Estimated by a model fitted to DFT

Task: estimate the ML-predicted HSE06 result for Cl substituting C and migrating via a C vacancy carrying total charge -1 in 3C-SiC.
Answer: migration barrier 4.06 eV